| Formula | Space group | Functional | Remark | Estimated excess of the optical onset over the energy gap [eV] |
|---|---|---|---|---|
| KNaYHoCl8 | P4/mmm | ML-r2SCAN+rVV10 shifted to the HSE06 gap | 4f levels left out | 0.22 |
| KRbTeCl6 | P-1 | ML-r2SCAN+rVV10 shifted to the HSE06 gap | - | 0.07 |
| NaSr2ReN4 | P21/m | ML-r2SCAN shifted to the HSE06 gap | - | 0.40 |
| HfAgMnF6 | P42nm | ML-r2SCAN shifted to the HSE06 gap | - | 0.87 |
| Na3Mn3V2C3O9F11 | P-6c2 | ML-r2SCAN+U shifted to the HSE06 gap | - | 0.07 |
| Tl3Ce2PuS6 | C2/m | ML-r2SCAN+rVV10 shifted to the HSE06 gap | - | 0.23 |
| Se2H10Co2F4N2O6P2 | C2/c | ML-r2SCAN+rVV10 shifted to the HSE06 gap | - | 0.09 |
| Mn3Se2SO15 | C2/c | ML-r2SCAN+U shifted to the HSE06 gap | - | 0.16 |
| MgLuBO4 | Cmcm | ML-r2SCAN shifted to the HSE06 gap | - | 0.55 |
| Cs3PtBr5 | I4/mcm | ML-r2SCAN+U+rVV10 shifted to the HSE06 gap | - | 0.13 |
| Gd3Al4TlB8O24 | R-3 | ML-r2SCAN shifted to the HSE06 gap | - | 0.17 |
| Li3CaEu2BiSb2 | C2/c | ML-r2SCAN+rVV10 shifted to the HSE06 gap | - | 0.13 |